Machine-learning estimates, not calculations

estimated r2SCAN+rVV10 run on Sm2O2Se(01-11) on top of SrMoO4(001) finished: work of separation = 0.76 J m⁻²
estimated r2SCAN+rVV10 run on Fm-3m Al(111) on P63/mmc Dy(0001) finished: work of separation = 2.54 J m⁻²
estimated r2SCAN+rVV10 run on Ti3B4(001) on top of Cr(110) finished: work of separation = 3.31 J m⁻²
estimated r2SCAN+rVV10 run on Ta2Ni(211) on top of Si(111) (remark: this method failed a lab check: work of separation) finished: work of separation = 4.44 J m⁻²
estimated r2SCAN+rVV10 run on P6222 TaGe2(10-11) on P63/mmc Er(10-10) finished: work of separation = 3.33 J m⁻²
estimated r2SCAN+rVV10 run on CaMg2As2(10-11) on top of SrCl2(111) finished: work of separation = 0.34 J m⁻²
estimated r2SCAN+rVV10 run on LaRu2(100) on top of MoP(0001) finished: work of separation = 4.13 J m⁻²
estimated r2SCAN+rVV10 run on TaNi3(001) on top of As2Te3(001) (remark: this method failed a lab check: work of separation) finished: work of separation = 2.33 J m⁻²
estimated r2SCAN+rVV10 run on Fm-3m ZrO2(111) on I41/amd YPO4(100) finished: work of separation = 1.26 J m⁻²
estimated r2SCAN+rVV10 run on Pt(001) on a TiAl-terminated antiperovskite-structured Ti3AlC(111) substrate (remark: this method has passed no lab check, and failed one on pairs that react) finished: work of separation = 6.03 J m⁻²
estimated r2SCAN+rVV10 run on Zr(0001) on a rhombohedral oxyfluoride-structured YOF(0001) substrate (remark: this method failed a lab check: a work of adhesion's change between two substrates) finished: work of separation = 0.84 J m⁻²
estimated r2SCAN+rVV10 run on KPrTe2(0001) on top of tetragonal BaTiO3(210) finished: work of separation = 0.79 J m⁻²